According to ML-r2SCAN, amorphous SiO2/HfO2 with an oxide layer of 75% Li and 25% V (remark: a learned potential made the glass; this method failed a lab check; the HfO2 is largely crystalline) has a threshold shift of -0.825 V.
At the ML-r2SCAN level, amorphous SiO$_2$/HfO$_2$ with a mixed-oxide dipole layer (75% Pr, 25% Ca) (remark: a learned potential made the glass; this method failed a lab check; the HfO2 is largely crystalline) shows a threshold shift of -0.716 V.
At the ML-r2SCAN level, amorphous SiO$_2$/HfO$_2$ with a mixed-oxide dipole layer (75% W, 25% Sn) (remark: a learned potential made the glass; this method failed a lab check; the HfO2 is largely crystalline) shows a threshold shift of -0.245 V.
According to ML-r2SCAN, SiO$_2$/HfO$_2$ (amorphous, dipole layer: Rb oxide) (remark: a learned potential made the glass; this method failed a lab check; the HfO2 is largely crystalline) has a threshold shift of -2.192 V.
According to ML-r2SCAN, amorphous SiO2/HfO2 with an oxide layer of 50% B and 50% Po, at 10.9×10¹⁴ cations/cm² (remark: a learned potential made the glass; this method failed a lab check; the HfO2 is largely crystalline) has a threshold shift of -0.867 V.
According to ML-r2SCAN, amorphous SiO$_2$/HfO$_2$ with a mixed-oxide dipole layer (50% Rb, 50% Zr) (remark: a learned potential made the glass; this method failed a lab check; the HfO2 is largely crystalline) has a threshold shift of -1.154 V.
At the ML-r2SCAN level, amorphous SiO$_2$/HfO$_2$ with a mixed-oxide dipole layer (75% Sn, 25% Ca) (remark: a learned potential made the glass; this method failed a lab check; the HfO2 is largely crystalline) shows a threshold shift of -0.253 V.
According to ML-r2SCAN, amorphous SiO$_2$/HfO$_2$ with a mixed-oxide dipole layer (50% Na, 50% Nb) (remark: a learned potential made the glass; this method failed a lab check; the HfO2 is largely crystalline) has a threshold shift of -1.029 V.
According to ML-r2SCAN, amorphous SiO2/HfO2 with an oxide layer of 75% In and 25% Dy (remark: a learned potential made the glass; this method failed a lab check; the HfO2 is largely crystalline) has a threshold shift of -0.197 V.
At the ML-r2SCAN level, amorphous SiO$_2$/HfO$_2$ with a mixed-oxide dipole layer (75% La, 25% Sc) (remark: a learned potential made the glass; this method failed a lab check; the HfO2 is largely crystalline) shows a threshold shift of -0.540 V.
At the ML-r2SCAN level, amorphous SiO$_2$/HfO$_2$ with a mixed-oxide dipole layer (75% Ta, 25% Sm) (remark: a learned potential made the glass; this method failed a lab check; the HfO2 is largely crystalline) shows a threshold shift of -0.194 V.
According to ML-r2SCAN, amorphous SiO$_2$/HfO$_2$ with a mixed-oxide dipole layer (75% Pm, 25% Eu) (remark: a learned potential made the glass; this method failed a lab check; the HfO2 is largely crystalline) has a threshold shift of -0.519 V.
At the ML-r2SCAN level, amorphous SiO$_2$/HfO$_2$ with a mixed-oxide dipole layer (75% Sn, 25% Gd) (remark: a learned potential made the glass; this method failed a lab check; the HfO2 is largely crystalline) shows a threshold shift of -0.120 V.
According to ML-r2SCAN, amorphous SiO2/HfO2 with an oxide layer of 50% Na and 50% P (remark: a learned potential made the glass; this method failed a lab check; the HfO2 is largely crystalline) has a threshold shift of -0.996 V.
According to ML-r2SCAN, amorphous SiO$_2$/HfO$_2$ with a mixed-oxide dipole layer (50% Mg, 50% W) (remark: a learned potential made the glass; this method failed a lab check; the HfO2 is largely crystalline) has a threshold shift of -0.200 V.